Output of a DFT surrogate for materials that may not exist:

formula	functional	remark	result
interface of InAlSb (25% In) with AlGaSb (62.5% Al), coherently strained to (001)-oriented InAs0.875P0.125	ML-HSE06 + spin-orbit coupling	this method failed a lab check	conduction band offset ΔE_c (positive if lower in In0.25Al0.75Sb) 0.03 eV
GaAs0.4375Sb0.5625/CdS0.6875Te0.3125 on InP(001)	ML-HSE06 + spin-orbit coupling	this method failed a lab check	conduction band offset ΔE_c (positive if lower in GaAs0.4375Sb0.5625) -0.40 eV
interface of InGaSb (6.25% In) with GaAsSb (93.75% Sb), coherently strained to (001)-oriented InAs	ML-HSE06 + spin-orbit coupling	this method failed a lab check	conduction band offset ΔE_c (positive if lower in In0.0625Ga0.9375Sb) -0.03 eV
interface of Zn0.5625Cd0.4375S0.6875Se0.3125 with GaAsP (18.75% P), coherently strained to (110)-oriented Ge	ML-HSE06 + spin-orbit coupling	this method failed a lab check	conduction band offset ΔE_c (positive if lower in Zn0.5625Cd0.4375S0.6875Se0.3125) 0.32 eV
Si/GaAs0.5Sb0.5 on GaSb(001)	ML-HSE06 + spin-orbit coupling	this method failed a lab check	conduction band offset ΔE_c (positive if lower in Si) 0.55 eV
In0.5Ga0.5As/Al0.4375Ga0.5625As0.1875Sb0.8125 on InAs(001)	ML-HSE06 + spin-orbit coupling	this method failed a lab check	conduction band offset ΔE_c (positive if lower in In0.5Ga0.5As) 1.04 eV
interface of Zn0.1875Cd0.0625Mg0.75Te with In0.6875Al0.125Ga0.1875Sb, coherently strained to (001)-oriented InSb	ML-HSE06 + spin-orbit coupling	this method failed a lab check	conduction band offset ΔE_c (positive if lower in Zn0.1875Cd0.0625Mg0.75Te) -1.06 eV
GaAs0.125Sb0.875/Al0.8125Ga0.1875As on GaAs(110)	ML-HSE06 + spin-orbit coupling	this method failed a lab check	conduction band offset ΔE_c (positive if lower in GaAs0.125Sb0.875) 0.22 eV
Al0.1875Ga0.8125As/In0.375Al0.5625Ga0.0625As on In0.875Al0.125As(001)	ML-HSE06 + spin-orbit coupling	this method failed a lab check	conduction band offset ΔE_c (positive if lower in Al0.1875Ga0.8125As) 0.30 eV
In0.5625Ga0.4375As/ZnS0.375Se0.625 on In0.5625Al0.4375P(001)	ML-HSE06 + spin-orbit coupling	this method failed a lab check	conduction band offset ΔE_c (positive if lower in In0.5625Ga0.4375As) 0.60 eV
interface of InGaAs (50% In) with InPSb (18.75% Sb), coherently strained to (001)-oriented InP	ML-HSE06 + spin-orbit coupling	this method failed a lab check	conduction band offset ΔE_c (positive if lower in In0.5Ga0.5As) 0.20 eV
interface of InGaAs (12.5% In) with GaAsSb (37.5% Sb), coherently strained to (001)-oriented InP	ML-HSE06 + spin-orbit coupling	this method failed a lab check	conduction band offset ΔE_c (positive if lower in In0.125Ga0.875As) 0.24 eV